Crystal	Symmetry	Method	m*<sub>DOS</sub>,h [m_0]
SrLuGe<sub>4</sub>N<sub>7</sub>	P6<sub>3</sub>mc	ML-r²SCAN	4.2
MgCeReH<sub>6</sub>	F-43m	ML-r²SCAN	21.5
K<sub>3</sub>NaHf<sub>2</sub>Se<sub>6</sub>	C2/m	ML-r²SCAN+rVV10	1.49
Na<sub>2</sub>HfSe<sub>2</sub>S	Immm	ML-r²SCAN	1.12
Rb<sub>4</sub>La<sub>3</sub>BiO<sub>8</sub>	R-3m	ML-r²SCAN	3.91
Cs<sub>6</sub>PuO<sub>12</sub>	R-3	ML-r²SCAN	16.1
Na<sub>3</sub>LaSn<sub>2</sub>Se<sub>6</sub>	C2/m	ML-r²SCAN+rVV10	3.20
HfZn<sub>2</sub>TeO<sub>7</sub>	P-1	ML-r²SCAN	6.2
C7H10NO5V	Fdd2	ML-r²SCAN+rVV10	10.8
Ba5Sr9Ca6Ge5O30	P63mc	ML-r²SCAN+U	7.8
Rb<sub>3</sub>CuSi<sub>3</sub>H<sub>4</sub>RuO<sub>13</sub>	Cm	ML-r²SCAN	12.8
CeCa<sub>3</sub>P<sub>3</sub>	P6<sub>3</sub>/mmc	ML-r²SCAN	20.2
MgAl2H8	P-3m1	ML-r²SCAN+rVV10	4.6
C<sub>9</sub>H<sub>10</sub>BF<sub>3</sub>N<sub>3</sub>As	P2<sub>1</sub>	ML-r²SCAN+rVV10	7.5
C<sub>8</sub>H<sub>10</sub>O<sub>5</sub>	P2<sub>1</sub>	ML-r²SCAN+rVV10	10.8
K5GdTcBr7Cl5	C2/c	ML-r²SCAN+rVV10	4.3